These calculated values have been blurred a little, so none is exact

monoclinic HfO2, complex of Mg at a Hf site and a Li interstitial by approximate HSE06 => complex binding energy for total charge -1 1.08 eV